ML estimates for possibly hypothetical materials

Formula	Functional	Remark	Electron barrier from the first layer into the second [eV]
β-(AlₓIn₁₋ₓ)₂O₃ (x = 0.75)/β-(AlₓGa₁₋ₓ)₂O₃ (x = 0.75) heterojunction, pseudomorphic on β-In₀.₂₅Ga₁.₇₅O₃(010)	an ML model of a dielectric-dependent hybrid + spin-orbit coupling	this method failed a lab check	0.55
YGaₓSc₁₋ₓO₃ (x = 0.25)/BaₓSr₁₋ₓZrO₃ (x = 0.5) heterojunction, pseudomorphic on BaHf₀.₇₅Ge₀.₂₅O₃(001)	an ML model of a dielectric-dependent hybrid + spin-orbit coupling	this method failed a lab check	-1.10